Surrogate-model predictions

1. cubic GaSb, B$_{Ga}$–B$_{Ga}$ complex: ML-predicted HSE pairing energy (> 0 is attractive) for B$_{Ga}$ (q = 0) + B$_{Ga}$ (q = 0) ⇌ (B$_{Ga}$-B$_{Ga}$) (q = 0) -0.13 eV
2. α-Ge, Zn$_{Ge}$–N$_{i}$ complex: ML-estimated HSE pairing energy (> 0 is attractive) for Zn$_{Ge}$ (q = -2) + N$_{i}$ (q = +1) ⇌ (Zn$_{Ge}$-N$_{i}$) (q = -1) 1.08 eV